| formula | symmetry | system | functional | remark | result |
|---|---|---|---|---|---|
| a-SiO₂/a-HfO₂ interface with B–In oxide interlayer (cation ratio 75:25) | - | - | ML-r2SCAN | a learned potential made the glass; this method failed a lab check; the HfO2 is largely crystalline | threshold voltage shift ΔVth -0.13 V |
| potassium tungsten iodide (K₂WI₆) | I4/m | - | ML-HSE06 | - | predicted band gap 0.9 eV |
| NiAl(110) on Ta3N5(011) (pseudobrookite structure) | - | - | ML-r²SCAN+rVV10 | this method failed a lab check | work of separation W_sep 1.4 J m-2 |
| sodium europium yttrium chloride (Na₃EuY₂Cl₁₂) | C2 | - | ML-r²SCAN+rVV10 | - | ΔEf -2.4 eV per atom |
| 1L-BiOBr in contact with Cu₃Au (111) | - | - | ML-r²SCAN+rVV10 | - | work of separation without relaxation 0.4 J m-2 |
| nickel palladium oxide (NiPdO₃) | P2₁/c | (001) facet | an ML model of the study of adsorption in HSE06 (starting from r²SCAN's structures) | - | hybrid-DFT (HSE06) adsorption energy for *S -0.3 eV |
| Mn₂Ti₂CaRa₇S₁₆ | Cm | - | ML-r²SCAN+U | - | bulk modulus B 39 GPa |
| BaSrCa₂Ag₄ intermetallic | R-3m | (0001) facet | ML-r2SCAN | - | workfunction 2.3 eV |
| CsBi2Br7 | P-1 | - | ML-r²SCAN and r²SCAN+rVV10 | - | static dielectric constant ε0 12 |
| cesium lanthanum iron oxide (CsLaFe₄O₈) | Pnma | - | ML-r²SCAN+U and HSE06 | - | static dielectric constant ε0 14 |
| Y6Hg3O2N2H2Se6 | P-1 | (110) surface | ML-r2SCAN | - | E_vac − E_VBM 5.5 eV |
| tetragonal ZnSnAs₂ (100)/orthorhombic BaSiO₃ (001) junction | - | - | ML-r²SCAN+rVV10 with HSE06 band edges | - | valence band discontinuity ΔEv (positive if higher in the film) 3.6 eV |
| cerium hafnium oxide (CeHf₇O₁₆) | Immm | - | ML-r²SCANh | - | ΔEf -3.8 eV per atom |
| amorphous As₂₆Ta₃Se₇₁ | - | - | ML-r²SCAN+D3 | a learned potential made the glass | per-atom formation energy 0.0 eV per atom |
| orthorhombic PbO (100)/cubic ScAuSn (110) junction | - | - | ML-r²SCAN+rVV10 with HSE06 band edges | - | valence band discontinuity ΔEv (positive if higher in the film) -2.4 eV |
| Y₆PtAg₅ intermetallic | Pm-3m | - | ML-r2SCAN | - | bare plasma frequency ωpl 4.5 eV |
| amorphous 32.6P₂O₅–38.5TeO₂–15.6La₂O₃–13.3SiO₂ (mol%) | - | - | ML-r²SCAN+rVV10 | a learned potential made the glass | energy of formation ΔEf -2.4 eV per atom |
| Sb | R-3m | dilute solid solution of cobalt | ML-r²SCAN+rVV10 | - | dissolution energy from the elemental solute 1.6 eV |
| Tl (0001) on YOF (0001) | - | - | ML-r²SCAN+rVV10 | this method failed a lab check | work of separation W_sep 0.3 J m-2 |
| rubidium potassium selenide (Rb₂K₁₂Se₇) | Pnma | Rb vacancy hopping, ion charge: 2, path: the easiest | ML-r²SCAN+rVV10 on a learned potential's paths | - | migration energy barrier 0.7 eV |
| Sc₅ON₄ | Immm | - | ML-r2SCAN | - | shear modulus G 165 GPa |
| amorphous As16Ge23Se61 | - | - | ML-r2SCAN | a learned potential made the glass | static dielectric constant 9 |
| Be₄SiP₄(100) slab | P-43m | - | ML-r2SCAN | - | surface energy γ 0.9 J m-2 |
| RbLuGeTeO7 | Ima2 | - | ML-r2SCAN | - | hole effective mass 3.2 m_0 |